Learned estimates of DFT results for possibly hypothetical materials.

(1 0 1) LiAg7Ga8O16 surface (C2/m, no. 12) by ML-r2SCAN => ionization potential 5.56 eV
(0 0 1) ordered CdSe0.2S0.8 surface (I-4m2, no. 119) by ML-r2SCAN+rVV10 => ionization potential 5.92 eV
(1 1 0) In2WO6 surface (P42/mnm, no. 136) by ML-r2SCAN => ionization potential 7.43 eV
Tb3TmH4S8 (P1), (001) surface by ML-r2SCAN+rVV10 (remark: 4f levels left out) => ionization potential 6.09 eV
(0 1 0) Bi2NiTiO6 surface (P21/c, no. 14) by ML-r2SCAN+U => ionization potential 5.85 eV
(1 0 0) Tl2Sr3F8 surface (C2/m, no. 12) by ML-r2SCAN+U => ionization potential 6.42 eV
(1 1 -1) TlCaLa5O10 surface (P21/c, no. 14) by ML-r2SCAN => ionization potential 5.08 eV
(1 0 0) SrLaTa2O3N3 surface (P1, no. 1) by ML-r2SCAN+rVV10 => ionization potential 4.56 eV
carbon nitride imide (C2HN3), (1 5 0) facet by ML-r2SCAN => ionization potential 6.74 eV
(0 0 1) NdYCdSe4 surface (Imma, no. 74) by ML-r2SCAN+rVV10 (remark: 4f levels left out) => ionization potential 5.80 eV
Ra14Fe2Ag8Sb7P (Fm-3m), (111) surface by ML-r2SCAN+rVV10 => ionization potential 2.61 eV
Li4BaN2 (I41/amd), (001) surface by ML-r2SCAN => ionization potential 2.13 eV
(0001) Na2LiYAl2S6 surface (P-3m1, no. 164) by ML-r2SCAN => ionization potential 4.14 eV
AcAl4N5 (I-4), (120) surface by ML-r2SCAN => ionization potential 3.82 eV
BaMnP2S8 (P-3), (01-12) surface by ML-r2SCAN+rVV10 => ionization potential 6.03 eV
MnSO3 (C2/c), (100) surface by ML-r2SCAN => ionization potential 5.52 eV
Y2ZnTiO6 (P21/c), (111) surface by ML-r2SCAN => ionization potential 6.47 eV
(0 1 0) Zn4O3Cl2 surface (Pmn21, no. 31) by ML-r2SCAN+rVV10 => ionization potential 7.45 eV
(11-20) SrLaMn2Bi2H2 surface (P3m1, no. 156) by ML-r2SCAN => ionization potential 4.06 eV
(1 0 -1) Rb3Mg4Ga5O13 surface (P-1, no. 2) by ML-r2SCAN+U => ionization potential 4.74 eV
(1 0 -2) BiSb2Se5 surface (P21/m, no. 11) by ML-r2SCAN+rVV10 => ionization potential 5.25 eV
(1 0 2) Mg2CdZnS4 surface (I-42m, no. 121) by ML-r2SCAN+rVV10 => ionization potential 6.49 eV
(0001) Rb3Gd(BO3)2 surface (P-3m1, no. 164) by ML-r2SCAN => ionization potential 3.08 eV
(2 0 1) Ca3ZnTe4 surface (Cmmm, no. 65) by ML-r2SCAN => ionization potential 4.84 eV